| Compound | Symmetry | Method | Volume [Å³/atom] |
|---|---|---|---|
| Tl2NiF5 | Pbam | ML-r2SCAN+U | 15.6 |
| NO7PPt | Cc, #9 | ML-r2SCAN | 12.5 |